Crystal; Theory; Interfacial energy σ [J/m2]
ScCo/Si (110); ML-r²SCAN; -0.17
LaPd₃/ZnSe (110); ML-r²SCAN; -0.17
NiB/c-BN (001); ML-r²SCAN; 3.86
YSn₃/AlAs (110); ML-r²SCAN; 0.31
Ti₅Ge₃/diamond (110); ML-r²SCAN; 3.25
AuAl₂/Ga₂AsP (001); ML-r²SCAN; 0.94
Co₂Si/Si (100), with P segregated at the interface; ML-r²SCAN; 0.63
BaGe/Si (111), with N segregated at the interface; ML-r²SCAN; -0.21